Surrogate-model predictions

ML-predicted HSE06 run on TiO2 (space group P42/mnm), F hopping via vacancies, rutile, on O's site, paired with a vacancy of O, charge +1 finished: migration barrier = 1.98 eV
ML-estimated r2SCAN run on C (space group Fd-3m), Nb on C moving with a neighbouring V_C, q = 0, diamond-cubic finished: long-range migration barrier = 8.97 eV
ML-HSE06 run on MoS2 (space group P63/mmc), interstitial P atoms in charge state -1, bulk 2H finished: kinetic barrier to long-range diffusion = 1.05 eV
ML-predicted r2SCAN run on ZrN, vacancy-mediated Zn_Zr (V_Zr partner), rock-salt finished: diffusion barrier = 3.4 eV
ML-r2SCAN run on YOF (space group R-3m), Ti on the Y site paired with a Y vacancy with charge -2, rhombohedral finished: migration energy = 3.14 eV
ML-predicted r2SCAN run on Y2O3 (space group Ia-3), Cu_i in charge state 0, bixbyite finished: migration energy = 0.67 eV
ML-predicted HSE06 run on ZnTe (space group F-43m), migration of interstitial W, zinc-blende, charge +1 finished: rate-limiting migration barrier = 1.18 eV
ML-r2SCAN run on SiC, interstitial S atoms [+1], 3C finished: migration barrier = 1.87 eV
ML-r2SCAN run on α-quartz SiO2, Cu atom at an interstitial site in the -1 charge state finished: migration barrier = 0.19 eV
ML-predicted HSE06 run on CdTe (space group F-43m), vacancy-mediated I diffusion, zinc-blende, on Te's site, paired with a vacancy of Te, charge +1 finished: kinetic barrier to long-range diffusion = 1.71 eV
surrogate r2SCAN run on GaSb, interstitial Zr in charge state +4, zinc-blende finished: migration barrier = 1.66 eV
ML-HSE06 run on zinc-blende GaAs, Fe_Ga bound to a nearest-neighbour Ga vacancy [-3] finished: migration barrier = 2.02 eV
ML-HSE06 run on Al2O3 (space group R-3c), interstitial Ni diffusion, corundum, charge +1 finished: diffusion barrier = 2.01 eV
ML-r2SCAN run on polar orthorhombic HfO2, interstitial Au carrying total charge +1 finished: migration enthalpy = 1.25 eV
ML-estimated r2SCAN run on W (space group Im-3m), O_W + V_W complex, bcc finished: migration energy = 1.73 eV
surrogate r2SCAN run on rhombohedral LaAlO3, Ta on interstitial sites with charge +2 finished: energy barrier for diffusion (excluding formation) = 1.76 eV